Surrogate-model predictions for real and hypothetical materials.

[ML-r2SCAN+D3] amorphous Si44Te46Se10 (remark: a learned potential made the glass): formation energy = -0.04 eV per atom
[ML-r2SCAN+rVV10] amorphous In21.8Si14Ge1.1O63 (remark: a learned potential made the glass): formation energy = -2.26 eV per atom
[ML-BEEF-vdW, on RPBE's structures] (100)-oriented Ti2NiZn surface (space group P4mm, tetragonal): H adsorption energy (BEEF-vdW) = -0.79 eV
[ML-r2SCAN on a learned potential's paths] LaAl2 (space group P6/mmm, hexagonal), aluminum vacancy (V_Al) diffusion, path: the easiest: migration energy = 0.69 eV
[ML-r2SCAN+rVV10] amorphous Mg11.7Ge11.7In9.6Zn8.8O58.2 (remark: a learned potential made the glass): Young modulus = 99 GPa
[ML-r2SCAN with HSE06 band edges] LaRh2/Si(110) (remark: this method failed a lab check): n-type Schottky barrier height = 0.58 eV
[ML-r2SCAN+rVV10] Mo2B(101) (CuAl2 type) with a Ce(111) overlayer (remark: this method failed a lab check): ideal work of separation = 3.82 J m-2
[ML-r2SCAN] Zr2PtAl3 (space group R-3m, rhombohedral): heat of formation = -0.87 eV per atom